Surrogate-model predictions

ML-predicted r2SCAN+rVV10 run on film of TiO2 (112) [I4_1/amd] on orthorhombic CdP2 (110) finished: work per unit area to separate the interface into two free surfaces = 0.45 J m⁻²
ML-predicted r2SCAN+rVV10 run on film of hexagonal WC (10-10) on tetragonal Cs2HgO2 (001) (remark: this method failed a lab check: work of separation) finished: work per unit area to separate the interface into two free surfaces = 0.58 J m⁻²
ML-predicted r2SCAN+rVV10 run on I4/mmm WSi2(101) on R-3m SnSb2Te4(0001) (remark: this method failed a lab check: work of separation) finished: work per unit area to separate the interface into two free surfaces = 0.67 J m⁻²
ML-predicted r2SCAN+rVV10 run on film of tetragonal TaTe4 (100) on tetragonal Zr2Si (001) finished: work per unit area to separate the interface into two free surfaces = 2.93 J m⁻²
ML-predicted r2SCAN+rVV10 run on film of cubic Au (111) on cubic AgSbF6 (110) (remark: this method failed a lab check: work of separation) finished: work per unit area to separate the interface into two free surfaces = 0.41 J m⁻²
ML-predicted r2SCAN+rVV10 run on film of hexagonal YbSi2 (11-21) on orthorhombic Ti9Se2 (010) finished: work per unit area to separate the interface into two free surfaces = 2.32 J m⁻²
ML-predicted r2SCAN+rVV10 run on film of trigonal Co2AlSi2 (0001) on hexagonal BaAgP (0001) (remark: this method failed a lab check: work of separation) finished: work per unit area to separate the interface into two free surfaces = 0.92 J m⁻²
ML-predicted r2SCAN+rVV10 run on film of hexagonal MoP (10-11) on cubic CoSi2 (110) finished: work per unit area to separate the interface into two free surfaces = 3.62 J m⁻²
ML-predicted r2SCAN+rVV10 run on Pd (001)/Y2SiO5 (001) (X2 oxyorthosilicate type) interface (remark: this method failed a lab check: a work of adhesion's change between two substrates) finished: reversible work per unit area to separate the interface into two free surfaces = 1.12 J m⁻²
ML-predicted r2SCAN+rVV10 run on P6/mmm YB2(10-11) on Pm-3m NdCd(111) finished: work per unit area to separate the interface into two free surfaces = 2.18 J m⁻²
ML-predicted r2SCAN+rVV10 run on film of orthorhombic SrZnO2 (001) on hexagonal CuScO2 (10-10) finished: work per unit area to separate the interface into two free surfaces = 2.04 J m⁻²
ML-predicted r2SCAN+rVV10 run on film of tetragonal CrO2 (100) on cubic NdZn (110) finished: work per unit area to separate the interface into two free surfaces = 3.21 J m⁻²
ML-predicted r2SCAN+rVV10 run on film of tetragonal CuAlS2 (110) on orthorhombic DyCl3 (021) finished: work per unit area to separate the interface into two free surfaces = 0.4 J m⁻²
ML-predicted r2SCAN+rVV10 run on film of cubic Ir3Ge7 (110) on cubic Ti3AlC (100) finished: work per unit area to separate the interface into two free surfaces = 2.98 J m⁻²
ML-predicted r2SCAN+rVV10 run on film of rhombohedral PtTe (0001) on cubic MgCu2 (110) finished: work per unit area to separate the interface into two free surfaces = 1.62 J m⁻²
ML-predicted r2SCAN+rVV10 run on film of cubic Cr (100) on cubic V3Sn (110) finished: work per unit area to separate the interface into two free surfaces = 4.3 J m⁻²